Machine-learning estimates, not calculations

estimated hybrid DFT (HSE06) predicts that the As–Te complex (As_{Si}–Te_{N}) in β-Si3N4 (No. 176) (remark: shallow levels aren't counted) has a charge-state transition level (+2/0) under the CBM of 3.42 eV. estimated hybrid DFT (HSE06) gives a defect pair of C on the Si site and a vanadium interstitial defect in 4H-SiC a binding energy (energy released on pairing) for C_{Si}^0 + vanadium_{i}^0 → (C_{Si}–vanadium_{i})^0 of 1.89 eV. ML-estimated hybrid DFT (HSE06) predicts that the Cd–Y complex (Cd_{Mg}–Y_{Mg}) in cubic MgO (No. 225) has a binding energy (energy released on pairing) for Cd_{Mg}^-1 + Y_{Mg}^0 → (Cd_{Mg}–Y_{Mg})^-1 of 0.64 eV. surrogate hybrid DFT (HSE06) gives the Sn–O complex (Sn_{B}–O_{i}) in hexagonal BN (remark: shallow levels aren't counted) a charge-state transition level (+1/-1) referenced to the VBM of 1.68 eV. surrogate hybrid DFT (HSE06) gives the C–C complex (C_{O}–C_{Si}) in tetragonal HfSiO4 (No. 141) (remark: shallow levels aren't counted) a charge-state transition level (+6/+4) referenced to the VBM of 1.41 eV. ML-estimated hybrid DFT (HSE06) gives Ta on Hf's site next to Zn on Zr's site in HfZrO4 (Pc) (an ordered alloy) a binding energy (energy released on pairing) for Ta_{Hf}^0 + Zn_{Zr}^-2 → (Ta_{Hf}–Zn_{Zr})^-2 of 0.21 eV. estimated hybrid DFT (HSE06) gives the vacancy–K complex (V_{Ga}–K_{i}) in monoclinic InGaZnO4 (No. 10) (chemically ordered alloy) (remark: shallow levels aren't counted) a charge-state transition level (-1/-2) referenced to the VBM of 1.17 eV. ML-predicted hybrid DFT (HSE06) predicts that Mg on In's site next to interstitial O in bixbyite In2O3 (Ia-3) has a binding energy (energy released on pairing) for Mg_{In}^-1 + O_{i}^+1 → (Mg_{In}–O_{i})^0 of 1.13 eV.